A fitted model's guesses for known or invented materials

## BaHf4Sn3Te3Se9 (P21/m), temperature: 300
ML-r²SCAN+rVV10 results
Tr(κL)/3 of the isotopically pure material at 300 K (BTE, r2SCAN functional): 0.86 W/(m·K)

## Al₂GeTe (P3̄m1)
ML-r²SCAN+rVV10 results
Tr(κL)/3 of the isotopically pure material at 300 K (BTE, r2SCAN functional): 19.1 W/(m·K)

## cupric selenate (C222₁)
ML-r2SCAN results
Tr(κL)/3 of the isotopically pure material at 300 K (BTE, r2SCAN functional): 2.50 W/(m·K)

## BaReO₄F (C2/m), calculated at 300 K
ML-r2SCAN results
isotopically pure κph: 0.92 W/(m·K)

## Li2Si4O9 (P63/m), at 300 K
ML-r2SCAN results
isotopically pure κph: 5.4 W/(m·K)

## IrP4 (P-1), at 300 K
ML-r2SCAN results
isotopically pure κph: 27.5 W/(m·K)

## Fr₅Al₂ZnCuSnSb₆ (P1̄)
ML-r²SCAN+rVV10 results
Tr(κL)/3 of the isotopically pure material at 300 K (BTE, r2SCAN functional): 0.36 W/(m·K)

## CaCoP₂O₇ (P2₁/c), calculated at 300 K
ML-r2SCAN results
isotopically pure κph: 2.44 W/(m·K)

## KBaNpO₄ (I4mm), calculated at 300 K
ML-r2SCAN results
isotopically pure κph: 2.43 W/(m·K)

## LiTl₂FeF₆ (Fm3̄m), calculated at 300 K
ML-r2SCAN results
isotopically pure κph: 1.03 W/(m·K)

## LiFeAsO₃ (P1)
ML-r²SCAN+rVV10 results
Tr(κL)/3 of the isotopically pure material at 300 K (BTE, r2SCAN functional): 3.7 W/(m·K)

## Be₄AlC₂N (P3m1)
ML-r²SCAN+rVV10 results
Tr(κL)/3 of the isotopically pure material at 300 K (BTE, r2SCAN functional): 34 W/(m·K)

## BeZnGe₂Bi₄N₈ (I4̄)
ML-r2SCAN results
Tr(κL)/3 of the isotopically pure material at 300 K (BTE, r2SCAN functional): 5.0 W/(m·K)

## LiNdCl4 (P-1), at 300 K
ML-r²SCAN+rVV10 results
isotopically pure κph: 1.16 W/(m·K)

## CdC₄N₂H₄Cl₂ (C2/m), calculated at 300 K
ML-r²SCAN+rVV10 results
isotopically pure κph: 2.13 W/(m·K)

## CuAlTeS (Cc)
ML-r2SCAN results
Tr(κL)/3 of the isotopically pure material at 300 K (BTE, r2SCAN functional): 6.8 W/(m·K)

## Cs₆Y₂ZnH₆Pd₄ (P4₂), temperature: 300
ML-r²SCAN+rVV10 results
Tr(κL)/3 of the isotopically pure material at 300 K (BTE, r2SCAN functional): 0.62 W/(m·K)

## Sr₄Mg₉Zn₄O₁₇ (P321), calculated at 300 K
ML-r2SCAN results
isotopically pure κph: 3.7 W/(m·K)

## BaSr₂IF₅ (P4/nmm), calculated at 300 K
ML-r2SCAN results
isotopically pure κph: 1.70 W/(m·K)

## terbium orthovanadate (C2/c), calculated at 300 K
ML-r2SCAN results
isotopically pure κph: 5.5 W/(m·K)

## YMg₃AsP₂ (C2/m), temperature: 300
ML-r²SCAN+rVV10 results
Tr(κL)/3 of the isotopically pure material at 300 K (BTE, r2SCAN functional): 3.5 W/(m·K)

## LaCeIn4Se8 (P1), at 300 K
ML-r²SCAN+rVV10 results
isotopically pure κph: 0.60 W/(m·K)

## Ca₄SnSe₅ (R3̄m)
ML-r²SCAN+rVV10 results
Tr(κL)/3 of the isotopically pure material at 300 K (BTE, r2SCAN functional): 2.69 W/(m·K)

## ScTeBr (Pmmn), calculated at 300 K
ML-r²SCAN+rVV10 results
isotopically pure κph: 4.3 W/(m·K)

## Zr26SnO54 (R-3m), temperature: 300
ML-r2SCAN results
Tr(κL)/3 of the isotopically pure material at 300 K (BTE, r2SCAN functional): 4.1 W/(m·K)

## Y3Ag3As4 (P4mm), at 300 K
ML-r2SCAN results
isotopically pure κph: 1.27 W/(m·K)

## Mg₂CrNbO₆ (P2₁/c), calculated at 300 K
ML-r²SCAN+U results
isotopically pure κph: 5.3 W/(m·K)

## Lu₆TeO₁₂ (R3̄)
ML-r2SCAN results
Tr(κL)/3 of the isotopically pure material at 300 K (BTE, r2SCAN functional): 5.9 W/(m·K)

## CoCr(BO3)2 (R-3), at 300 K
ML-r²SCAN+U results
isotopically pure κph: 49 W/(m·K)

## Na6Ti2O7 (P21/c), at 300 K
ML-r2SCAN results
isotopically pure κph: 2.39 W/(m·K)

## Rb₆SnHg₉GeTeSe₁₃ (Pmc2₁)
ML-r²SCAN+rVV10 results
Tr(κL)/3 of the isotopically pure material at 300 K (BTE, r2SCAN functional): 0.252 W/(m·K)